{"compound": "a-Y0.3Fe0.23O0.07H0.4 (2.362 g/cm3)", "method": "ML-r²SCAN+rVV10", "remark": "a learned potential made the glass", "E_form [eV atom⁻¹]": -0.6}
{"compound": "amorphous As41Ge17Te27Se15", "method": "ML-r²SCAN with HSE06's shift", "remark": "a learned potential made the glass; this method failed a lab check", "estimated optical band gap E_g from the Tauc plot [eV]": 0.8}
{"compound": "Sr6V6WO20", "space_group": "Cc", "method": "ML-r²SCAN+U", "CBM effective mass [m_e]": 1.8}
{"compound": "junction between β-Al1.5In0.25Ga0.25O3 and β-AlIn0.5Ga0.5O3, (010) orientation, at the in-plane lattice constant of β-Al1.25In0.5Ga0.25O3", "method": "an ML model of a dielectric-dependent hybrid+SOC", "remark": "this method failed a lab check", "VBO (β-Al1.5In0.25Ga0.25O3 − β-AlIn0.5Ga0.5O3) [eV]": -0.1}
{"compound": "junction between In0.1875Ga0.8125As0.6875Sb0.3125 and In0.4375Ga0.5625P, (001) orientation, at the in-plane lattice constant of InP", "method": "ML-HSE06+SOC", "remark": "this method failed a lab check", "CBO (In0.4375Ga0.5625P − In0.1875Ga0.8125As0.6875Sb0.3125) [eV]": 0.3}
{"compound": "TaSi2/3C-SiC (110) interface", "method": "ML-r2SCAN meta-GGA", "interfacial energy per unit area (γ_int) [J/m2]": 2.9}
{"compound": "KHf2Te6", "space_group": "Amm2", "method": "ML-r2SCAN meta-GGA", "ρ(300 K) [uOhm cm]": 55}
{"compound": "Ca4FePdF16", "space_group": "C2/m", "method": "ML-HSE06 hybrid DFT", "high-frequency dielectric constant": 2.6}
{"compound": "LiInMo3O8", "space_group": "P3m1", "system": "Mg-on-Li substitution, growth conditions most conducive to defect formation", "method": "ML-r²SCAN with HSE06 band edges", "remark": "further charges may be stable", "defect formation energy with E_F halfway between the VBM and CBM [eV]": 0.1}
{"compound": "Li2Ca2SiTe", "space_group": "Pmc21", "system": "Si vacancy, in the growth that favours it most", "method": "ML-r²SCAN with HSE06 band edges", "remark": "further charges may be stable", "defect formation energy with E_F halfway between the VBM and CBM [eV]": 0.9}
{"compound": "BaCaSi2Ir4Se2", "space_group": "P4/mmm", "method": "ML-r2SCAN meta-GGA", "incompressibility [GPa]": 90}
{"compound": "Au6As4S9", "space_group": "P1", "system": "N-on-S substitution", "method": "ML-HSE06 hybrid DFT", "remark": "further charges may be stable", "(0/-1) level relative to the valence band maximum [eV]": 0.2}
{"compound": "Na5MoSbSe8(201) surface", "space_group": "P-4", "method": "ML-r²SCAN+rVV10", "surface energy [J/m2]": 0.3}
{"compound": "DyAl3(BiO3)4", "space_group": "R32", "method": "ML-r2SCAN meta-GGA", "remark": "without LO-TO splitting", "top zone-centre optical mode [cm⁻¹]": 729}
{"compound": "Ba3BO4F", "space_group": "I4/mcm", "method": "ML-r2SCAN meta-GGA", "high-frequency dielectric constant": 3.3}
{"compound": "RbCu3Sb2", "space_group": "C2/m", "system": "(010) surface", "method": "ML-r2SCAN meta-GGA", "work function φ [eV]": 3.6}